Estimated by a model fitted to DFT

We ran estimated HSE06 on Ta occupying one Hf site as a nearest neighbour of substitutional Nb on the Hf site in polar orthorhombic HfO2 and found that its binding energy (positive if they attract) (Nb_Hf(-3) + Ta_Hf(-5) → Nb_Hf–Ta_Hf(-8)) is -1.06 eV.
When an interstitial Cu atom next to an interstitial vanadium atom in diamond cubic silicon [Fd-3m] is calculated with ML-estimated HSE06, the binding energy (positive if they attract) (Cu_i(0) + vanadium_i(0) → Cu_i–vanadium_i(0)) is 0.93 eV.